Estimated by a model fitted to DFT

| formula | method | remark | work of separation [J/m²] |
|---|---|---|---|
| CsCl-type NdCd(100)/hexagonal MgTe(10-10) | estimated r2SCAN+rVV10 | this method failed a lab check: work of separation | 1.08 |
| P63/mmc WSe2(0001) on P-43m Cu3NbSe4(110) | estimated r2SCAN+rVV10 | - | 0.37 |
| fluorite-type NiSi2(110)/hexagonal NiAs(10-11) | estimated r2SCAN+rVV10 | - | 2.3 |
| orthorhombic Ta3N5(001)/orthorhombic Au2O3(010) | estimated r2SCAN+rVV10 | - | 3.4 |
| Mo(110)/Co2Si-structured Ni2Si(101) | estimated r2SCAN+rVV10 | this method has passed no lab check, and failed one on pairs that react | 4.64 |
| fcc Pt(100)/stannite Cu2CdGeTe4(103) | estimated r2SCAN+rVV10 | this method failed a lab check: work of separation | 2.75 |
| trigonal TiTe2(0001)/zircon-type HfSiO4(101) | estimated r2SCAN+rVV10 | this method failed a lab check: work of separation | 0.47 |
| RuAl(110)/sinoite-structured Si2N2O(110) | estimated r2SCAN+rVV10 | this method failed its lab check | 2.1 |
| AgMg(110)/ZrO2-terminated cubic perovskite-structured BaZrO3(001) | estimated r2SCAN+rVV10 | this method failed a lab check: a work of adhesion's change between two substrates | 0.93 |
| fcc Pt(110)/orthorhombic SiS2(110) | estimated r2SCAN+rVV10 | this method failed a lab check: work of separation | 1.04 |
| P63/mmc Ru(10-11) on R-3m KLaO2(0001) | estimated r2SCAN+rVV10 | this method failed a lab check: work of separation | 0.56 |
| rock-salt NdTe(100)/PbFCl-type CaHBr(001) | estimated r2SCAN+rVV10 | this method failed a lab check: work of separation | 0.22 |